an ML model of a dielectric-dependent hybrid+SOC gives the potassium niobate/silver tantalate interface, coherently strained to (001)-oriented K$_{0.5}$Na$_{0.5}$TaO$_3$ (remark: this method failed a lab check) a conduction band offset ΔE$_c$ (positive if lower in KNbO$_3$) of 0.83 eV. ML-DFT (r2SCAN) predicts that a dilute Sn solute in cubic scandium in Fm$\bar{3}$m has a heat of solution with respect to the pure elemental solute of -1.88 eV. ML-r²SCAN+rVV10 with HSE06 band edges gives P213 RhSi(100) on P42/nmc HfO2(001) (remark: this method failed a lab check) an n-type Schottky barrier height of 1.63 eV. ML-DFT (r2SCAN) predicts that monoclinic Bi$_3$Ce$_6$N$_7$SrY$_3$ in P2/c has a predicted E$_{gap}$ of 0.00 eV.